Estimated by a model fitted to DFT

orthorhombic YGe (010) with a hexagonal Ho (0001) overlayer | ML-r²SCAN+rVV10 | work of separation W_sep 2.4 J/m²
P63/mmc Ti2AlN(0001) on P63/mmc Tl(10-11) | ML-r²SCAN+rVV10 | work of separation W_sep 2.4 J/m²
hexagonal Sr (0001) with a rutile-type RuO₂ (100) overlayer | ML-r²SCAN+rVV10 | work of separation W_sep 3.8 J/m²
cubic Cu₃NbSe₄ (110) with a CsCl-type HoRh (110) overlayer | ML-r²SCAN+rVV10 (remark: this method failed a lab check: work of separation) | work of separation W_sep 1.7 J/m²
I4/mcm CoSn2(110) on I4/mcm Hf2Si(001) | ML-r²SCAN+rVV10 | work of separation W_sep 3.5 J/m²
P63/mmc Ti2AlN(0001) on R-3c Ni3C(11-23) | ML-r²SCAN+rVV10 | work of separation W_sep 6.1 J/m²
tetragonal Si₃Ge (112) [diamond structure (110)] with a cubic HfRu (110) overlayer | ML-r²SCAN+rVV10 (remark: this method failed a lab check: work of separation) | work of separation W_sep 3.7 J/m²
orthorhombic GeS (100) with a monoclinic MoTe₂ (001) overlayer | ML-r²SCAN+rVV10 (remark: this method failed a lab check: work of separation) | work of separation W_sep 0.3 J/m²
trigonal ZrS₂ (0001) with a cubic BaMoO₃ (111) overlayer | ML-r²SCAN+rVV10 (remark: this method failed a lab check: work of separation) | work of separation W_sep 1.9 J/m²
trigonal ZrS₂ (0001) with an orthorhombic RuSb₂ (110) overlayer | ML-r²SCAN+rVV10 | work of separation W_sep 0.4 J/m²
rhombohedral NaInSe₂ (101̄4) with a tetragonal AlGaAs₂ (112) [zincblende (110)] overlayer | ML-r²SCAN+rVV10 | work of separation W_sep 0.6 J/m²
P4/mbm Ta3B2(100) on Fm-3m Fe3Si(100) | ML-r²SCAN+rVV10 | work of separation W_sep 5.8 J/m²
B35 CoSn (0001) with a hexagonal Be (101̄0) overlayer | ML-r²SCAN+rVV10 | work of separation W_sep 4.2 J/m²
tetragonal WSi₂ (110) with a tetragonal FePt (101) overlayer | ML-r²SCAN+rVV10 | work of separation W_sep 4 J/m²
Pt (111)/SrF₂ (111) | ML-r²SCAN+rVV10 (remark: this method failed a lab check: a work of adhesion's change between two substrates) | work of separation W_sep 0.6 J/m²
W (110)/VN (110) | ML-r²SCAN+rVV10 (remark: this method has passed no lab check, and failed one on pairs that react) | work of separation W_sep 4.5 J/m²
t-ZrO₂ (001) with a rhombohedral Ga₂O₃ (0001) overlayer | ML-r²SCAN+rVV10 | work of separation W_sep 1.2 J/m²
cubic BaS (100) with a B1 NdSb (100) overlayer | ML-r²SCAN+rVV10 (remark: this method failed a lab check: work of separation) | work of separation W_sep 1 J/m²
P-6m2 NbN(10-12) on C2/m Al2O3(100) | ML-r²SCAN+rVV10 (remark: this method failed a lab check: work of separation) | work of separation W_sep 2.4 J/m²
rhombohedral NaLuS₂ (101̄4) with a cubic CdTe (110) overlayer | ML-r²SCAN+rVV10 | work of separation W_sep 0.3 J/m²
orthorhombic ZrSi (001) with a tetragonal Nb₅Ge₃ (110) overlayer | ML-r²SCAN+rVV10 | work of separation W_sep 4.1 J/m²
Nb (110)/NbC (001) | ML-r²SCAN+rVV10 (remark: this method has passed no lab check, and failed one on pairs that react) | work of separation W_sep 3.7 J/m²
C2/m Nb6C5(021) on Fd-3m ZrMo2(111) | ML-r²SCAN+rVV10 | work of separation W_sep 4.9 J/m²
Pm-3m ScPt3(111) on R3m NiS(11-20) | ML-r²SCAN+rVV10 | work of separation W_sep 2.3 J/m²
Cmcm Hf3AlN(001) on P21/c MoO2(100) | ML-r²SCAN+rVV10 | work of separation W_sep 2.8 J/m²
cubic SrTe (100) with a cubic ZrIr₃ (111) overlayer | ML-r²SCAN+rVV10 (remark: this method failed a lab check: work of separation) | work of separation W_sep 1.5 J/m²
body-centered cubic V (100) with a TiSi₂ (021) (Cmcm) overlayer | ML-r²SCAN+rVV10 | work of separation W_sep 4.4 J/m²
hexagonal SrCuAs (0001) with a fcc Cu (110) overlayer | ML-r²SCAN+rVV10 (remark: this method failed a lab check: work of separation) | work of separation W_sep 1.2 J/m²
CuPd (110)/KCl (001) | ML-r²SCAN+rVV10 (remark: this method failed a lab check: a work of adhesion's change between two substrates) | work of separation W_sep 0.5 J/m²
cementite-type Cr₃C (010) with an α-V₃S (101) overlayer | ML-r²SCAN+rVV10 | work of separation W_sep 5.2 J/m²
orthorhombic BaB₂Se₆ (001) with a Cu3Au-type HfIr₃ (100) overlayer | ML-r²SCAN+rVV10 (remark: this method failed a lab check: work of separation) | work of separation W_sep 2.4 J/m²
γ-Ni (100) with a hexagonal YCu₅ (0001) overlayer | ML-r²SCAN+rVV10 | work of separation W_sep 4.2 J/m²